Estimates, from a fitted model

compound | ML-estimated lattice thermal conductivity κ_L [W/(m K)]
GeAsS3 is 2.67
RuSn0.16Sb2Te0.84 (space group Im-3) is 1.28
Li4BaP2 is 2.18
Au9W2Pb2Co4In4 is 1.31
Ta0.81Co0.98Ni0.02Ge is 6.3
PdLiS3Sb is 1.78
Sc0.6Mn0.4 is 6.7
CoSi0.92Ge0.08 is 7.0
Ba3Ho7 is 1.68
La5Si2Sb2 is 1.90
Sr0.94Ge0.25Os4Sb11.83 (space group Im-3) is 1.60